Crystal	Space group	Method	Stiffness coefficient c44 [GPa]
MnCo₂PtN	P4/mmm, no. 123	ML-r2SCAN	92.8
PdCu₂Au₂	Cmc2₁, no. 36	ML-r2SCAN	45.8
Sc₇Ge₂PbS₆	I4/mmm, no. 139	ML-r2SCAN	40.6
Hf₃Ti₂N₆	C2/m, no. 12	ML-r2SCAN	159.2
Ca6Po3Sb2S7	I-42d	ML-r2SCAN+rVV10 and r2SCAN	20.6
ScAgOS	P1	ML-r2SCAN+rVV10	23.8
Sc4Pt2Ni	R-3m	ML-r2SCAN	50.9
Ca₃In₂As₄	Pnnm, no. 58	ML-r2SCAN	32.1
Zn₂VO(PO₄)₂	I4cm, no. 108	ML-r2SCAN+U	21.7
Sr₅Au₂Sb	I4/mcm, no. 140	ML-r2SCAN	18.1
ScPd₂Si₃	Imm2, no. 44	ML-r2SCAN	59.7
PtGe₄	Imm2, no. 44	ML-r2SCAN	44.5
NdMnGa₄	Cmcm, no. 63	ML-r2SCAN	47.0
Ba₅Mn₃O₁₂F	Cmce, no. 64	ML-r2SCAN+U	27.9
Ba3MgZn2	P4mm	ML-r2SCAN	12.2
Nd3NiGaS7	P63	ML-r2SCAN	36.7
Be6Sn2Sb8Se5S15	R-3m	ML-r2SCAN+rVV10	18.6
Zr₆Be₃In₂CO₅	Amm2, no. 38	ML-r2SCAN	76.5
Zn₅FeCoAgPt₂	P4/nmm, no. 129	ML-r2SCAN	78.0
Ti₄SnSe₈	P3̄m1, no. 164	ML-r2SCAN+rVV10	21.4
LaNb2Cu3	F-43m	ML-r2SCAN	38.3
GdScPF₂	P3̄m1, no. 164	ML-r2SCAN+rVV10	43.9
La5NbZn4	P4/mmm	ML-r2SCAN	32.1
Cs₃KY₆Bi₁₀Au₈	P1̄, no. 2	ML-r2SCAN+rVV10 and r2SCAN	18.0